Fd-3m MgAl2O4(110) on R3c LiTaO3(11-20)
functional: ML-r²SCAN+rVV10
remark: this method failed a lab check
ideal work of separation (W$_{sep}$): 3.07 J m⁻²

trigonal TlVW$_{2}$O$_{8}$ in P$\bar{3}$m1, no. 164
functional: ML-r²SCAN+U
K$_{0}$: 42.5 GPa

orthorhombic SbH$_{4}$CaSnF$_{7}$ in Pmna, no. 53
functional: ML-r2SCAN
hole mass: 4.6 m0

rhombohedral K$_{6}$ScSb$_{3}$ in R$\bar{3}$m, no. 166, (10$\bar{1}$7) slab
functional: ML-r2SCAN
γ$_{surf}$: 0.26 J m⁻²